Calculated results with some random noise added

## monoclinic HfO₂, Oᵢ-W(Hf) pair
approximate HSE06 hybrid DFT results
remark: the host may rearrange around W_Hf–O_i(-3)
binding energy (positive if they attract) (W_Hf(-1) + O_i(-2) → W_Hf–O_i(-3)): 0.27 eV